Calculated results with some random noise added

{"formula": "monoclinic HfO2", "case": "Mg on Hf's site next to interstitial H", "xc": "approximate HSE06", "binding energy (positive if they attract) (Mg_Hf(-2) + H_i(+1) → Mg_Hf–H_i(-1)) [eV]": 0.76}
{"formula": "wurtzite GaN", "case": "Cd on Ga's site next to interstitial Li", "xc": "approximate HSE06", "binding energy (Fermi level at the conduction band's bottom) [eV]": 0.61}
{"formula": "monoclinic ZrO2", "sg": "P21/c", "case": "complex of C at an O site and Sc substituting for Zr", "xc": "approximate HSE06", "remark": "C_O(+6) may not be converged", "fixed-charge binding energy (q = +5) [eV]": 2.01}
{"formula": "Si-I", "case": "Pt on Si's site next to interstitial Na", "xc": "approximate HSE06", "binding energy (attraction positive) for Pt_Si(+1) + Na_i(+1) → Pt_Si–Na_i(+2) [eV]": -0.19}
{"formula": "3C-SiC", "case": "carbon vacancy beside oxygen on the carbon site", "xc": "approximate HSE06", "binding energy (positive if they attract) (O_C(0) + v_C(0) → O_C–v_C(0)) [eV]": 1.99}
{"formula": "SiGe, ordered as zinc blende (the real alloy is random)", "case": "P atom occupying a Ge site beside C on the Si site", "xc": "approximate HSE06", "remark": "C_Si–P_Ge(0) can rearrange into a lower defect; C_Si(0) can rearrange into a lower defect", "association energy for C_Si(0) + P_Ge(+1) + e⁻ → C_Si–P_Ge(0) [eV]": -0.22}
{"formula": "crystalline InGaZnO4, with Ga and Zn ordered in rows", "case": "missing oxygen atom beside gallium in place of one zinc atom", "xc": "approximate HSE06", "charge-conserving binding energy for Ga_Zn(+1) + v_O(0) → Ga_Zn–v_O(+1) [eV]": -0.24}
{"formula": "HfZrO4", "sg": "Pc", "case": "Sr on the Hf site beside La in place of one Hf atom, an ordered alloy", "xc": "approximate HSE06", "charge-neutral pair binding energy [eV]": 0.19}
{"formula": "beta-Ga2O3", "sg": "C2/m", "case": "complex of one N atom in place of a host O atom and Zn at a site normally held by Ga at nearest-neighbour separation", "xc": "approximate HSE06", "binding energy of the pair in charge state +3 [eV]": 2.04}